Estimates from a network trained on simulations for materials that may not exist (not first-principles results):

1. tetragonal Ta5Si3(211) grown on hexagonal AlN(10-10): ML-r²SCAN+rVV10 (remark: this method failed a lab check) work of interfacial separation 2.7 J/m^2
2. cubic NaCl(100) grown on trigonal SrZn2As2(10-11): ML-r²SCAN+rVV10 (remark: this method failed a lab check) work of interfacial separation 0.4 J/m^2
3. body-centered tetragonal In(101) grown on hexagonal WC(10-10): ML-r²SCAN+rVV10 (remark: this method failed a lab check) work of interfacial separation 2.1 J/m^2
4. Fm-3m Li2Se(110) on P63/mmc BN(0001), fit 2: ML-r²SCAN+rVV10 (remark: this method failed a lab check) work of interfacial separation 0.3 J/m^2
5. rhombohedral RbYS2(0001) grown on D03 LaMg3(110): ML-r²SCAN+rVV10 (remark: this method failed a lab check) work of interfacial separation 0.2 J/m^2
6. hexagonal Sr(0001) grown on half-Heusler LiAlGe(110): ML-r²SCAN+rVV10 (remark: this method failed a lab check) work of interfacial separation 1.3 J/m^2
7. rhombohedral MgCO3(10-14) grown on tetragonal CuInSe2(101): ML-r²SCAN+rVV10 (remark: this method failed a lab check) work of interfacial separation 0.3 J/m^2
8. cubic PbS(100) grown on tetragonal CuGaS2(110): ML-r²SCAN+rVV10 (remark: this method failed a lab check) work of interfacial separation 0.5 J/m^2
9. tetragonal MoO2(100) grown on orthorhombic Ag2SO4(011): ML-r²SCAN+rVV10 (remark: this method failed a lab check) work of interfacial separation 0.7 J/m^2
10. cubic YbHg(100) grown on fcc Pd(111), lattice match 2: ML-r²SCAN+rVV10 (remark: this method failed a lab check) work of interfacial separation 3.7 J/m^2
11. tetragonal ZnCN2(110) grown on fcc Pd(100): ML-r²SCAN+rVV10 (remark: this method failed a lab check) work of interfacial separation 1.4 J/m^2
12. cubic LiBr(100) grown on NaCl-type HoAs(100): ML-r²SCAN+rVV10 (remark: this method failed a lab check) work of interfacial separation 0.6 J/m^2
13. P42/mnm MgF2(110) on Pca21 ZrO2(110): ML-r²SCAN+rVV10 (remark: this method failed a lab check) work of interfacial separation 1.2 J/m^2
14. Fm-3m Ag(111) on Im-3m Ra(100), fit 2: ML-r²SCAN+rVV10 (remark: this method failed a lab check) work of interfacial separation 1.2 J/m^2
15. R-3m CdCN2(11-20) on P-1 HfZrO4(001) [baddeleyite (001)]: ML-r²SCAN+rVV10 (remark: this method failed a lab check) work of interfacial separation 1.1 J/m^2
16. cubic KMgF3(100) grown on tetragonal CuInSe2(110): ML-r²SCAN+rVV10 (remark: this method failed a lab check) work of interfacial separation 0.3 J/m^2
17. tetragonal Mn2Au(110) grown on orthorhombic Sr2Ta2O7(010): ML-r²SCAN+rVV10 (remark: this method failed a lab check) work of interfacial separation 0.9 J/m^2
18. Fd-3m C(110) on Im-3m K(110): ML-r²SCAN+rVV10 (remark: this method failed a lab check) work of interfacial separation 1.4 J/m^2
19. orthorhombic RuP2(010) grown on rhombohedral LaAlO3(10-14): ML-r²SCAN+rVV10 (remark: this method failed a lab check) work of interfacial separation 1.3 J/m^2
20. NaCl-type NdTe(100) grown on fcc Cu(110), lattice match 4: ML-r²SCAN+rVV10 (remark: this method failed a lab check) work of interfacial separation 1.7 J/m^2
21. orthorhombic Mg2SiO4(101) grown on rhombohedral LaCuO2(01-12): ML-r²SCAN+rVV10 (remark: this method failed a lab check) work of interfacial separation 1.5 J/m^2
22. tetragonal Pb2ZrTiO6(110) [perovskite (100)] grown on orthorhombic SrZrO3(001), lattice match 4: ML-r²SCAN+rVV10 (remark: this method failed a lab check) work of interfacial separation 2.2 J/m^2
23. rhombohedral Ni3Se2(10-11) grown on tetragonal CdZnTe2(001) [zincblende (100)]: ML-r²SCAN+rVV10 (remark: this method failed a lab check) work of interfacial separation 0.6 J/m^2
24. cubic LaSn3(100) grown on rhombohedral BaGeF6(11-20): ML-r²SCAN+rVV10 (remark: this method failed a lab check) work of interfacial separation 0.5 J/m^2
25. F-43m CdSe(110) on Pm-3n V3Ge(110): ML-r²SCAN+rVV10 (remark: this method failed a lab check) work of interfacial separation 2.7 J/m^2
26. HfO2(001) (Pbca) grown on tetragonal AgInS2(101), lattice match 2: ML-r²SCAN+rVV10 (remark: this method failed a lab check) work of interfacial separation 0.9 J/m^2
27. orthorhombic Sr2SnS4(010) grown on trigonal SiO2(10-11), lattice match 2: ML-r²SCAN+rVV10 (remark: this method failed a lab check) work of interfacial separation 1.7 J/m^2
28. cubic LiZn(111) grown on orthorhombic Rb2S3(100): ML-r²SCAN+rVV10 (remark: this method failed a lab check) work of interfacial separation 1.0 J/m^2
29. α-Pt2Si(100) grown on cubic SiGe(110): ML-r²SCAN+rVV10 (remark: this method failed a lab check) work of interfacial separation 2.7 J/m^2
30. P2/c MgWO4(010) on P63/mcm Zr5Al3C(10-10): ML-r²SCAN+rVV10 (remark: this method failed a lab check) work of interfacial separation 1.5 J/m^2
31. I4/mmm CsAuCl3(112) on Fm-3m SrS(100): ML-r²SCAN+rVV10 (remark: this method failed a lab check) work of interfacial separation 0.4 J/m^2
32. orthorhombic MoP2(010) grown on orthorhombic K2Se3(010): ML-r²SCAN+rVV10 (remark: this method failed a lab check) work of interfacial separation 0.6 J/m^2